Neural-network predictions for possibly hypothetical materials

ML-r2SCAN meta-GGA run on (201) Zn₃MoO₆ surface [P4̄2₁m] finished: E_surf = 0.7 J m⁻²
ML-r2SCAN+rVV10 with HSE06 band edges run on C₆H₁₀N₂O₂ [P1̄], H monovacancy (V_{H}) (remark: further charges may be stable) finished: transition level ε(0/+1) measured from the VBM = 1.1 eV
ML-r2SCAN meta-GGA run on Au₅Sn on top of GaN (0001) finished: interfacial energy = 0.9 J m⁻²
ML-r2SCAN+U run on BaVB4SbO14 [P-1], neutral B vacancy, B-rich finished: defect formation enthalpy ΔH_f = 8.4 eV
ML-r2SCAN with HSE06's shift run on amorphous Al77B15Si8 oxynitride with 33% N (remark: a learned potential made the glass; this method failed a lab check) finished: estimated Tauc gap energy E_T = 5.0 eV
ML-RPBE run on (001) MnRh₂O₄ surface [Pnma] finished: E_ads of CH₃ (RPBE) = 0.5 eV
ML-r2SCAN meta-GGA run on TiSi₃ [Imma] finished: bulk modulus = 130 GPa
ML-r2SCAN+rVV10 with HSE06 band edges run on Ir (111)/sinoite-type Si₂N₂O (010) interface finished: Φ_Bn = 4.5 eV
ML-r2SCAN+rVV10 run on GeIrS₄ [C2/m] finished: shear modulus μ = 29 GPa
ML-r2SCAN meta-GGA run on (001) Mg₅HfN₄ surface [P2/m] finished: work function = 3.6 eV
ML-HSE06 with spin–orbit coupling run on In0.1875Al0.125Ga0.6875As0.375P0.625/In0.75Al0.25P on GaAs(001) (remark: this method failed a lab check) finished: electron barrier from In₀.₁₈₇₅Al₀.₁₂₅Ga₀.₆₈₇₅As₀.₃₇₅P₀.₆₂₅ into In₀.₇₅Al₀.₂₅P = -0.1 eV
ML-r2SCAN+D4 run on (201) LiHgBr₃ surface [C2/m] finished: E_surf = 0.1 J m⁻²
ML-r2SCAN meta-GGA run on TlIn₂AlF₆ [P1̄] finished: effective hole mass = 1.2 m_0
ML-r2SCAN on a learned potential's paths run on molybdenum(VI) oxide (MoO₃) [P2₁/c], V_{O} migration, ion charge: -2, path: the easiest finished: migration energy ΔE_m = 0.8 eV
ML-r2SCANh run on La₂TiO₅ [Cmc2₁] (remark: without LO-TO splitting) finished: highest optical phonon frequency at Γ = 819 1/cm
ML-r2SCAN meta-GGA run on MgRh₂In [P4/mmm], neutral Mg monovacancy (V_{Mg}), magnesium-rich environment finished: defect formation enthalpy ΔH_f = 3.3 eV
ML-r2SCAN meta-GGA run on La7Zn3CrCo3O21 [C2/m], (001) surface finished: r²SCAN ΔE_ads(N) = 1.8 eV
ML-HSE06 hybrid DFT run on Mn₂Pd₈Si [C2/m] finished: estimated E_g = 0.0 eV
ML-r2SCAN with hybrid band edges run on a-Ge₀.₉Ga₀.₁O₁.₉₅ on top of GaN (remark: a learned potential made the glass; this method failed a lab check) finished: conduction band offset (Ge₀.₉Ga₀.₁O₁.₉₅ minus GaN) = 0.9 eV
ML-HSE06 hybrid DFT run on In₃SbSe₃ [Cm], Br atom occupying a Se lattice site (Br_{Se}) (remark: further charges may be stable) finished: transition level ε(0/+1) measured from the VBM = 0.8 eV
ML-r2SCAN, quasi-harmonic to first order run on SrWSiN₄ [P1] finished: r2SCAN-calculated average linear thermal expansivity at T = 300 K = 6 ppm/°C
ML-r2SCAN+rVV10 with HSE06 band edges run on hexagonal PdTe (0001) on top of rhombohedral AlF₃ (011̄2), lattice match 4 (remark: this method failed a lab check) finished: Φ_Bn = 2.3 eV
ML-r2SCAN+rVV10 run on Sc₈Ag₄RuWO₁₈ [P3m1] finished: bulk modulus = 159 GPa
ML-r2SCAN meta-GGA run on ZnTiSb₂O₆ [P1] finished: effective hole mass = 1.8 m_0